Machine-learning estimates, not calculations

bcc Li(111)/delafossite PtCoO2(0001) / ML-estimated r2SCAN+rVV10 / work of separation 5.39 J/m²
cubic GaSb(110)/rhombohedral KLaO2(10-14) / ML-estimated r2SCAN+rVV10 / work of separation 0.37 J/m²
N-terminated TaN(11−21) (ε-TaN structure) covered by Ca(001) / ML-estimated r2SCAN+rVV10 (remark: this method has passed no lab check, and failed one on pairs that react) / work of separation 2.41 J/m²
orthorhombic ZnSiN2(010)/tetragonal CaMoO4(001) / ML-estimated r2SCAN+rVV10 / work of separation 2.01 J/m²
orthorhombic TiGe2(001)/tetragonal Ta2Se(001) / ML-estimated r2SCAN+rVV10 / work of separation 0.72 J/m²
bcc Cr(111)/cubic LaMg2(111) / ML-estimated r2SCAN+rVV10 / work of separation 2.4 J/m²
B-terminated ScB2(11−21) (aluminium diboride type) covered by Cu(111) / ML-estimated r2SCAN+rVV10 (remark: this method has passed no lab check, and failed one on pairs that react) / work of separation 3.68 J/m²
R32 Ni3S2(21-31) on Cmcm TaB(001) / ML-estimated r2SCAN+rVV10 / work of separation 2.72 J/m²
C15 YPt2(110)/TaN(10-10) (P-62m) / ML-estimated r2SCAN+rVV10 / work of separation 3.6 J/m²
NaTl-type LiGa(100)/tetragonal MgH2(100) / ML-estimated r2SCAN+rVV10 (remark: this method failed a lab check: work of separation) / work of separation 0.8 J/m²
hexagonal MoS2(0001)/rhombohedral NdAlO3(01-12) / ML-estimated r2SCAN+rVV10 / work of separation 0.59 J/m²
cubic CoSi2(111)/WC-type MoP(10-10) / ML-estimated r2SCAN+rVV10 / work of separation 2.37 J/m²
L21 Co2FeAl(100)/orthorhombic ThS2(100) / ML-estimated r2SCAN+rVV10 (remark: this method failed a lab check: work of separation) / work of separation 2.47 J/m²
rhombohedral Bi3Se4(0001)/monoclinic NbAs2(20-1) / ML-estimated r2SCAN+rVV10 / work of separation 0.74 J/m²
hexagonal Nb2AlC(0001)/tetragonal Ga2AsP(100) [zincblende (110)] / ML-estimated r2SCAN+rVV10 (remark: this method failed a lab check: work of separation) / work of separation 3.23 J/m²
tetragonal TiSb2(110)/orthorhombic Co2Si(001) / ML-estimated r2SCAN+rVV10 / work of separation 2.69 J/m²
PbF2(110) (fluorite type) covered by Ce(111) / ML-estimated r2SCAN+rVV10 (remark: this method failed a lab check: a work of adhesion's change between two substrates) / work of separation 2.17 J/m²
α-Cr2O3(01-12)/orthorhombic Sr2Sn(100) / ML-estimated r2SCAN+rVV10 / work of separation 1.82 J/m²
Cd(0001) on OsO2(110) (rutile structure) / ML-estimated r2SCAN+rVV10 (remark: this method has passed no lab check, and failed one on pairs that react) / work of separation 1.34 J/m²
cubic ThN(111)/rhombohedral LaAlO3(0001) / ML-estimated r2SCAN+rVV10 (remark: this method failed a lab check: work of separation) / work of separation 1.37 J/m²
Al-terminated Ti2AlC(0001) (211 MAX type) covered by Pt3Sn(111) / ML-estimated r2SCAN+rVV10 (remark: this method has passed no lab check, and failed one on pairs that react) / work of separation 3.76 J/m²
tetragonal BiOBr(001)/rhombohedral Sr2NBr(10-11) / ML-estimated r2SCAN+rVV10 / work of separation 0.42 J/m²
R3m NiS(02-21) on I-42d AgAlTe2(101) / ML-estimated r2SCAN+rVV10 (remark: this method failed a lab check: work of separation) / work of separation 0.53 J/m²
R-3m Bi3Se4(0001) on R-3m CuInO2(11-20) / ML-estimated r2SCAN+rVV10 (remark: this method failed a lab check: work of separation) / work of separation 0.53 J/m²
monoclinic TaTe2(20-1)/δ-Ni2Si(001) / ML-estimated r2SCAN+rVV10 / work of separation 1.22 J/m²
Ni(001) on Ni2B(101) (CuAl2 structure) / ML-estimated r2SCAN+rVV10 (remark: this method has passed no lab check, and failed one on pairs that react) / work of separation 4.69 J/m²
P63/mmc Co(0001) on Fdd2 Ag2O3(110) / ML-estimated r2SCAN+rVV10 (remark: this method failed a lab check: work of separation) / work of separation 4.62 J/m²
fcc Al(111)/cubic ZrIr3(100) / ML-estimated r2SCAN+rVV10 / work of separation 6 J/m²
LaOCl(001) (matlockite type) covered by Li(110) / ML-estimated r2SCAN+rVV10 (remark: this method failed a lab check: a work of adhesion's change between two substrates) / work of separation 0.46 J/m²
L12 VIr3(110)/rutile RuO2(100) / ML-estimated r2SCAN+rVV10 / work of separation 3.46 J/m²
trigonal Sc2C(0001)/cubic Co2MnSi(111) / ML-estimated r2SCAN+rVV10 / work of separation 3.57 J/m²
tetragonal TiAlN2(001) [rock salt (100)]/rhombohedral Sb(01-15) / ML-estimated r2SCAN+rVV10 / work of separation 1.21 J/m²